compound, space group, case, functional, remark, result
"Se-Sb glass (31 at.% Sb, balance Se)", -, -, ML-r2SCAN+rVV10, a learned potential made the glass, Young's modulus E 19.2 GPa
BaAg4B, "Pnma, orthorhombic", (201) facet, ML-DFT (r2SCAN), -, work function 3.11 eV
"(Ta,Pa)O_x-inserted amorphous SiO2/HfO2 (inserted cations: 50% Ta, 50% Pa)", -, -, ML-DFT (r2SCAN), a learned potential made the glass; this method failed a lab check; the HfO2 is largely crystalline, ΔV_T -0.207 V
AgDy2TiSe6, P-3m1, "neutral Se vacancy, Se-rich", ML-r2SCAN+rVV10, -, energy of formation 0.59 eV